{"formula": "C10H8O6Zn", "sg": "C2/c", "xc": "ML-r2SCAN meta-GGA", "electron effective mass m* [m_e]": 5}